Crystal	Symmetry	System	Functional	Remark	Result
AgMg2InO4	I-42m	Mg vacancy, in the growth that favours it most	ML-r²SCAN with HSE06 band edges	further charges may be stable	defect formation energy with E_F halfway between the VBM and CBM 3.1 eV
Sr₆CaZr(BO₃)₆	R-3	substitutional Nb impurity at the Zr site (Nb_Zr), at the chemical potential limit most favorable to the defect	ML-r²SCAN with HSE06 band edges	further charges may be stable	defect formation energy with E_F halfway between the VBM and CBM 0.5 eV
CdZnGe2P4	I-4	Al on Zn's site, in the growth that favours it most	ML-r²SCAN with HSE06 band edges	further charges may be stable	defect formation energy with E_F halfway between the VBM and CBM 0.2 eV
Pb₂ZrTiO₆	R3m	substitutional F impurity at the O site (F_O), at the chemical potential limit most favorable to the defect	ML-r²SCAN with HSE06 band edges	further charges may be stable	defect formation energy with E_F halfway between the VBM and CBM -0.1 eV
ordered Al₀.₇₅Ga₀.₂₅Sb	P-43m	interstitial H (Hᵢ)	an ML model of the study of a defect (r²SCAN+rVV10, against HSE06's band edges)	further charges may be stable	energy of formation of the defect with the Fermi energy at the gap centre, in the growth limit that favours it 1.8 eV
Sr₄ScCu₄Mo₃Se₈O₄	P-1	substitutional Fe impurity at the Sc site (Fe_Sc), at the chemical potential limit most favorable to the defect	ML-r²SCAN with HSE06 band edges	further charges may be stable	defect formation energy with E_F halfway between the VBM and CBM 0.6 eV
ordered ZnSe₀.₅S₀.₅	P3m1	substitutional Al impurity at the Zn site (Al_Zn), at the chemical potential limit most favorable to the defect	ML-r²SCAN with HSE06 band edges	further charges may be stable	defect formation energy with E_F halfway between the VBM and CBM -0.2 eV
Ca5In6O14	Cmc21	Pr on In's site	an ML model of the study of a defect (r²SCAN, against HSE06's band edges)	further charges may be stable	energy of formation of the defect with the Fermi energy at the gap centre, in the growth limit that favours it 0.5 eV
KCuU₂V₂O₁₂	P2₁/c	substitutional N impurity at the O site (N_O)	an ML model of the study of a defect (r²SCAN, against HSE06's band edges, with one trapped carrier's self-interaction removed)	further charges may be stable	energy of formation of the defect with the Fermi energy at the gap centre, in the growth limit that favours it 3.5 eV
Li₂CdGeSe₂S₂	C2	interstitial H (Hᵢ), at the chemical potential limit most favorable to the defect	ML-r²SCAN with HSE06 band edges	further charges may be stable	defect formation energy with E_F halfway between the VBM and CBM 1.4 eV
Ag₂SnTeS₂	Imm2	substitutional Nb impurity at the Ag site (Nb_Ag), at the chemical potential limit most favorable to the defect	ML-r²SCAN+rVV10 with HSE06 band edges	further charges may be stable	defect formation energy with E_F halfway between the VBM and CBM 2.6 eV
Gd₂MoO₆	P2₁2₁2₁	substitutional Cr impurity at the Gd site (Cr_Gd), at the chemical potential limit most favorable to the defect	ML-r²SCAN with HSE06 band edges	further charges may be stable	defect formation energy with E_F halfway between the VBM and CBM 1.1 eV
SnS₂	P6₃/mmc	substitutional Al impurity at the Sn site (Al_Sn)	an ML model of the study of a defect (r²SCAN+rVV10, against HSE06's band edges)	further charges may be stable	energy of formation of the defect with the Fermi energy at the gap centre, in the growth limit that favours it 0.9 eV
Al₇CrS₇O	C2/m	S vacancy (V_S), at the chemical potential limit most favorable to the defect	ML-r²SCAN with HSE06 band edges	further charges may be stable	defect formation energy with E_F halfway between the VBM and CBM 1.9 eV
KBi₂AgS₄	Cmc2₁	substitutional vanadium impurity at the Bi site, at the chemical potential limit most favorable to the defect	ML-r²SCAN with HSE06 band edges	further charges may be stable	defect formation energy with E_F halfway between the VBM and CBM 1.2 eV
InGeTe3	R-3	Zn on In's site	an ML model of the study of a defect (r²SCAN+rVV10, against HSE06's band edges)	further charges may be stable	energy of formation of the defect with the Fermi energy at the gap centre, in the growth limit that favours it 0.7 eV